Surrogate-model predictions

ML-r2SCAN+rVV10 predicts that P21/m HfTe3(001) on Fm-3m LaMg3(100) has an ideal work of separation of 1.69 J m⁻². ML-r2SCAN+rVV10 gives Os(10-10) (P6_3/mmc) with a HfMo2(100) (Fd-3m) overlayer an ideal work of separation of 5.68 J m⁻². ML-r2SCAN+rVV10 gives V3B2(110) (P4/mbm) with a CuSe2(010) (Pnnm) overlayer an ideal work of separation of 4.19 J m⁻². ML-r2SCAN+rVV10 predicts that BaSiO3(001) (P2_12_12_1) with a KAgO(110) (I4/mmm) overlayer has an ideal work of separation of 0.56 J m⁻². ML-r2SCAN+rVV10 predicts that Pnma Ni2Ge(101) on Fm-3m Co2MnSi(110) has an ideal work of separation of 3.65 J m⁻². ML-r2SCAN+rVV10 predicts that molybdenum disilicide-type MoSi2(001) with a Li(110) overlayer (remark: this method has passed no lab check, and failed one on pairs that react) has an ideal work of separation of 2.29 J m⁻². ML-r2SCAN+rVV10 predicts that AlInAs2(100) (P-4m2) [zincblende (110)] with a Zn2SnO4(001) (Imma) [spinel (100)] overlayer has an ideal work of separation of 1.79 J m⁻². ML-r2SCAN+rVV10 gives Si3Ge(110) (P-4m2) [diamond structure (100)] with a SrMoO4(001) (I4_1/a) overlayer an ideal work of separation of 1.46 J m⁻².